Within ML-r2SCAN+rVV10, Na8ZrSb4 in P-42_1m is found to have an electron effective mass of 1.92 m_e.